According to ML-DFT-HSE06, F incorporated on the Se sublattice (F_Se) in Cs3VSe4 (No. 62) (remark: further charges may be stable) has a (+/0) charge transition level above the VBM of 1.1 eV.
At the ML-r2SCAN+rVV10 level, Fm-3m MgO(100) on Fm-3m Mg2Sn(111), fit 2 (remark: this method failed a lab check) shows a work of separation (WoS) of 0.6 J/m².
According to ML-r2SCAN+rVV10, a-GeSiTeSe (atomic ratio Ge:Si:Te:Se = 53:15:15:17) (remark: a learned potential made the glass) has a density (d) of 4.8 g cm⁻³.
At the ML-HSE06 + SOC level, Al0.0625Ga0.9375As0.5Sb0.5/ZnS on InP(001) (remark: this method failed a lab check) shows a conduction band step from Al0.0625Ga0.9375As0.5Sb0.5 to ZnS of 0.0 eV.
According to ML-DFT-r2SCAN, La6TlGe8Se7 (I4/m) has a B0 of 61 GPa.
According to ML-r2SCAN+rVV10 with HSE06 band edges, a hexagonal Ti(10-10) contact on tetragonal PbClF(001) (remark: this method failed a lab check) has an n-type barrier height of 1.0 eV.
According to ML-DFT-r2SCAN, Fr4HgSb2 (No. 166) has an isotopically pure average lattice thermal conductivity at 300 K (r2SCAN, BTE) of 0.4 W/mK.
According to ML-DFT-r2SCAN, Ti3BAs (Cmcm) has a shear modulus G of 107 GPa.
At the ML-r2SCAN+rVV10 level, BaPdF6 (No. 15) shows an average electron effective mass of 5 m0.
According to ML-DFT-r2SCAN, the (010) surface of Si16H15S (Cm) has an ionisation energy of 5.2 eV.
At the ML-HSE06 + SOC level, In0.1875Ga0.8125Sb/Al0.625Ga0.375Sb on InP(110) (remark: this method failed a lab check) shows a conduction band step from In0.1875Ga0.8125Sb to Al0.625Ga0.375Sb of 0.1 eV.
According to ML-r2SCAN with HSE06's shift, a-GeAsTeSe (atomic ratio Ge:As:Te:Se = 24:19:39:18) (remark: a learned potential made the glass; this method failed a lab check) has a predicted band gap energy by the Tauc method of 0.8 eV.
At the ML-DFT-r2SCAN level, a neutral Fe vacancy in Mg3Fe2Cu3Ni4 (Cm) (Fe-rich) shows an E_form of 1.0 eV.
According to ML-DFT-r2SCAN, CaMg11Al (No. 12) has a plasma energy of 4.7 eV.
At the ML-r2SCAN+rVV10 with HSE06 band edges level, a tetragonal Pt3Ge(112) contact on cubic BaZrO3(110), lattice match 2 (remark: this method failed a lab check) shows an n-type barrier height of 1.7 eV.
At the ML-DFT-r2SCAN level, BaPt3Fe2Nb2O12 (P42nm) shows a shear modulus G of 69 GPa.
At the ML-r2SCAN+rVV10 level, BL WLi2Se4 (remark: this method failed a lab check) shows a reversible work of separation per unit interface area of 0.21 J/m².
According to ML-r2SCAN with HSE06's shift, a-GeAsPTe (atomic ratio Ge:As:P:Te = 45:26:8:21) (remark: a learned potential made the glass; this method failed a lab check) has a predicted band gap energy by the Tauc method of 0.4 eV.
According to ML-r2SCAN with HSE06 band edges, Li on c-BN(001) (remark: this method failed a lab check) has an n-type barrier height of 3.0 eV.
At the ML-DFT-r2SCAN level, a-Mg23.4Si18.3O54.8N3.5 (remark: a learned potential made the glass) shows a predicted bandgap with tail states of 3.7 eV.
According to ML-DFT-HSE06, the (110) surface of La4C3 (I-43d) (from the bulk band edges) has an ionisation energy of 2.7 eV.
At the ML-r2SCAN+rVV10 level, TaVO5 (No. 15) shows a predicted Eg of 2.6 eV.
According to ML-DFT-PBEsol, the (115) face of Pd2Ag11Ir7 (No. 123) has an E_vac − EF of 4.9 eV.
According to an ML model of the study of adsorption in HSE06 (starting from r2SCAN's structures), the (11-20) face of CrIn2MoN3 (No. 189) has an E_ads of OH (HSE06) of -1.0 eV.
At the ML-r2SCAN+rVV10 level, a-GaTeSeS (atomic ratio Ga:Te:Se:S = 29:10:47:14) (remark: a learned potential made the glass) shows a modulus of elasticity of 26 GPa.
According to ML-DD-RSH-CAM, interstitial Al in AlOCl (Pmmn) (remark: further charges may be stable) has a (+/0) charge transition level above the VBM of 7.9 eV.
According to an ML model of a dielectric-dependent hybrid + SOC, the K0.5Na0.5TaO3–KSbO3 heterointerface, strained to KNbO3 (001) (remark: this method failed a lab check) has a conduction band step from K0.5Na0.5TaO3 to KSbO3 of -2.6 eV.
At the ML-r2SCAN with HSE06 band edges level, the WIr/GaAs(110) interface (remark: this method failed a lab check) shows an n-type barrier height of 0.5 eV.
At the ML-r2SCAN+rVV10 with HSE06 band edges level, N incorporated on the S sublattice (NS) in ordered SiSe1.5S0.5 (No. 8) (in the growth that favours it most) (remark: further charges may be stable) shows a formation energy with the Fermi level at midgap of 2.4 eV.
According to ML-r2SCAN+rVV10, a-Si17.2Ta10.1Al3.3Y2O67.5 (remark: a learned potential made the glass) has a density (d) of 4.2 g cm⁻³.
At the ML-r2SCAN+rVV10 level, Li6Mg2ZnSi3Se12 (No. 82) shows a shear modulus G of 16 GPa.
At the ML-r2SCAN+rVV10 level, P4/mmm TiAl(101) on P63/mmc WSe2(0001), fit 2 (remark: this method failed a lab check) shows a work of separation (WoS) of 0.7 J/m².